rhombohedral Pt₃RhPr₂ (R3̄m, No. 166) by ML-r²SCAN => shear modulus 61 GPa
a-HfO₂/crystalline Ti₃TaN₄ interface, interfacial oxygen 7 nm⁻² by ML-r²SCAN (remark: a learned potential made the glass; this method failed a lab check) => effective workfunction Φ_eff 5.37 eV
amorphous Si₀.₄₆Mg₀.₄₂Sr₀.₁₂O₀.₉₆N₀.₃₄ by an ML model of a learned potential => volumetric mass density 3.06 g cm⁻³
tetragonal Ga₂Co₃Ti (P4/mmm, No. 123), (1 0 1) face by ML-r²SCAN => electron work function 4.16 eV
cubic ordered Hf₀.₅Zr₀.₅Cr₂ (F4̄3m, No. 216), (1 1 1) face by ML-PBEsol => electron work function 3.39 eV
amorphous Fe34Co54B12 by ML-r²SCAN (remark: a learned potential made the glass; the modulus is about 15% above a fully relaxed glass's) => Young's modulus 164 GPa
amorphous Ge₆₈Ca₃₂ by ML-r²SCAN (remark: a learned potential made the glass; the modulus is about 15% above a fully relaxed glass's) => Young's modulus 52.6 GPa
tetragonal CaCsAs (P4/nmm, No. 129), (1 1 1) face by ML-r²SCAN => IP 2.54 eV